Surrogate-model predictions

- ferroelectric orthorhombic HfO2 (110) with a cubic Mo3Si (110) overlayer: estimated r2SCAN+rVV10 (remark: this method failed a lab check: work of separation) separation work 2.5 J m⁻²
- CsCl-type ErMg (110) with a cubic HoTl (111) overlayer: estimated r2SCAN+rVV10 separation work 2 J m⁻²
- hexagonal Cr2AlC (0001) with an orthorhombic BaAg2 (011) overlayer: estimated r2SCAN+rVV10 separation work 2.1 J m⁻²
- orthorhombic V2B3 (010) with a tetragonal MnGa (001) overlayer: estimated r2SCAN+rVV10 separation work 4.5 J m⁻²
- rhombohedral CaMgC2O6 (10-14) with a tetragonal WO3 (001) overlayer: estimated r2SCAN+rVV10 separation work 0.3 J m⁻²
- tetragonal GeO2 (100) with a tetragonal BiOI (001) overlayer: estimated r2SCAN+rVV10 separation work 0.2 J m⁻²
- tetragonal SnO (001) with an orthorhombic La2TiO5 (001) overlayer: estimated r2SCAN+rVV10 separation work 0.5 J m⁻²
- Fm-3m PtSn2(111) on I41/amd MoB(001): estimated r2SCAN+rVV10 separation work 1.7 J m⁻²